Calculated results with some random noise added

| Compound | Symmetry | Case | Functional | Remark | Result |
|---|---|---|---|---|---|
| diamond | - | Sn on C's site next to Sn on C's site | approximate HSE06 | Sn_C–Sn_C(0) may not be converged; Sn_C–Sn_C(-2) may not be converged | transition level above valence band (0/-2) 4.73 eV |
| wurtzite GaN | - | C atom occupying a Ga site | approximate HSE06 | - | energy of the +2/+1 transition above the valence band top 0.06 eV |
| monoclinic ZrO2 | - | Ga_Zr-Sc_Zr pair | approximate HSE06 | the host may rearrange around Ga_Zr–Sc_Zr(0) | transition level above valence band (0/-2) 1.24 eV |
| hexagonal La2O3 | - | yttrium at a lanthanum site | approximate HSE06 | - | transition level for +1/0 relative to the VBM 0.71 eV |
| monoclinic HfO2 | - | N on O's site next to N on O's site | approximate HSE06 | - | position of the +2/+1 level above the VBM 2.52 eV |
| beta-Si3N4 | - | nearest-neighbor pair of substitutional P on the Si sublattice and Mg on the Si site | approximate HSE06 | - | 0/-1 level relative to the VBM 0.97 eV |
| wurtzite AlN | - | nearest-neighbor pair of titanium substituting for aluminum and beryllium substituting for aluminum | approximate HSE06 | - | +1/0 level, VBM-referenced 0.52 eV |
| α-quartz SiO2 | - | F on O's site next to a vacancy of O | approximate HSE06 | F_O–v_O(+3) may not be converged | +3/+1 level, VBM-referenced 1.41 eV |
| β-Ga2O3 | - | C_O-F_O pair | approximate HSE06 | the host may rearrange around C_O–F_O(+3) | +3/+1 ionization level above the VBM 2.08 eV |
| hafnon, HfSiO4 | - | Al_Si-N_O complex | approximate HSE06 | - | -1/-2 charge-state transition energy above the VBM 3.88 eV |
| 4H-SiC | P63mc | C_i defect and the Mg-on-Si substitution side by side | approximate HSE06 | Mg_Si–C_i can rearrange into a lower defect | energy of the -1/-2 transition above the valence band top 2.19 eV |
| In0.5Ga0.5As, with In and Ga in alternate (001) planes (the real alloy is mostly random) | - | vacant Ga site | approximate HSE06 | v_Ga can rearrange into a lower defect | (-1/-2) level measured from the valence band maximum 0.31 eV |
| quartz-type GeO2 | - | nearest-neighbor pair of F on the O site and a F_O substitution | approximate HSE06 | - | thermodynamic charge transition level (+2/0) from the valence band 3.17 eV |
| zircon, ZrSiO4 | - | N_O-N_O complex | approximate HSE06 | the host may rearrange around N_O–N_O(+3) | energy of the +3/+1 transition above the valence band top 2.07 eV |
| wurtzite ZnO | - | complex of silver substituting for zinc and a vacant oxygen site | approximate HSE06 | - | transition level above valence band (+1/-1) 1.08 eV |
| zinc-blende GaAs | - | Ga_As-V_As complex | approximate HSE06 | Ga_As–v_As can rearrange into a lower defect | E(+1/0) − E_VBM 0.93 eV |
| α-Al2O3 | - | N at an O site beside N at an O site | approximate HSE06 | N_O–N_O(+4) may not be converged; the host may rearrange around N_O–N_O(+3); the host may rearrange around N_O–N_O(+4) | ε(+4/+3) − E_V 0.39 eV |
| fluorite CaF2 | - | O on F's site next to a vacancy of Ca | approximate HSE06 | O_F–v_Ca(-3) may not be converged; O_F–v_Ca can rearrange into a lower defect | transition level above valence band (-2/-3) 6.14 eV |
| rutile SnO2 | - | interstitial H atom adjacent to N at a site normally held by O | approximate HSE06 | - | (+1/0) level measured from the valence band maximum 0.54 eV |
| silicon | - | Bi_Si substitution paired with an extra, interstitial C atom | approximate HSE06 | the host may rearrange around Bi_Si–C_i(0); the host may rearrange around Bi_Si–C_i(-1) | energy of the 0/-1 transition above the valence band top 0.78 eV |